Approximate values: calculated results with some random noise added.

Method: approximate hybrid DFT (HSE06); property: binding energy Eb (isolated defects minus complex) for neutral defects; structure: C on Ge's site next to S on Ge's site in diamond-cubic Ge (Fd-3m); value: 0.38 eV.
At the approximate hybrid DFT (HSE06) level, the metastable (+/0) thermodynamic transition level above the valence band edge for the H interstitial adjacent to a vacancy on the N sublattice in β-Si3N4 (remark: the host may rearrange around v_N–H_i(0)) is 1.2 eV.
What does approximate r2SCAN (Ansatz, relaxing) give for the grain boundary segregation energy per defect of the O-segregated Σ13(134) molybdenum grain boundary (interstitial position 3)? -2.05 eV.
Approximate r2SCAN (VASP, relaxed, k points: 3) predicts the energy of segregation from the bulk for Al for Si in plane 1 (site 5, with 2 Ti and 3 Si as neighbours) at a contact of amorphous Ti0.50Si0.50 on Si, wide sample 9 to be about -1.51 eV.
The entry for Rb2S(111)/Li2O(111) records the approximate r2SCAN+rVV10 with HSE06 band edges VBM of the film relative to the substrate as 0.48 eV.
The value we adopt for the approximate hybrid DFT (HSE06) binding energy Eb (isolated defects minus complex) for neutral defects of a vacancy on the Se sublattice adjacent to O at the Se position in 2H-WSe2 is about 0.2 eV.
Within approximate DFT (r2SCAN), the metastable (5+/4+) thermodynamic transition level above the valence band edge for S at the O position adjacent to C at the O position in β-Ga2O3 (remark: C_O–S_O(+4) may not be converged; the host may rearrange around C_O–S_O(+4)) comes to about -0.1 eV.
For reference, the approximate r2SCAN+rVV10 energy per unit area to separate the interface into unrelaxed slabs for monolayer PbI2 on Os(0001) (remark: the sheet didn't stay whole) is 1.29 J m⁻².
In approximate hybrid DFT (HSE06), the metastable (-/2-) thermodynamic transition level below the conduction band edge associated with Hf on Al's site next to interstitial N in wurtzite AlN (P63mc) is 1.87 eV.
We report the approximate HSE06 with spin–orbit coupling VBM of the first layer relative to the second layer for the interface of InP with In0.3125Al0.1875Ga0.5As, pseudomorphic on InP(110) as about -0.22 eV.
The E_f^vac obtained with approximate DFT (r2SCAN) for migration of the Ga(Ti)–V(Ti) pair in hcp Ti is about 2.50 eV.
The approximate r2SCAN+rVV10 result for the interface separation energy of SiTe2(0001) grown on Ta4AlC3(0001) is about 2.80 J m⁻².
For a system consisting of Al incorporated on Ga or In sites at the In0.5Ga0.5P/GaAs(001) heterojunction interface (incorporated dose: 1.56x10^14 at/cm2), the approximate DFT (r2SCAN) dopant energy at the interface relative to that in bulk In0.5Ga0.5P is 0.07 eV.
[approximate DFT (r2SCAN)] The binding energy Eb (isolated defects minus complex) for Si(Y)⁺ + V(O)⁺ -> (Si(Y)-V(O))²⁺ for a vacancy on the O sublattice adjacent to Si at the Y position in cubic Y2O3 is about 0.76 eV.
Approximate r2SCAN+rVV10 with HSE06 band edges puts the CBM of the top layer relative to the bottom layer for a HfNBr/MoS2 heterobilayer at about 0.26 eV.
Evaluating the E_f^vac for migration of the Ni(Ru)–V(Ru) pair in hcp Ru with approximate DFT (r2SCAN) gives about 3.5 eV.
